Crystal	Space group	Functional	m$_h$ [m_e]
Mg$_2$TiCu$_6$Si$_2$O$_{12}$	P1	ML-DFT (r2SCAN)	11.4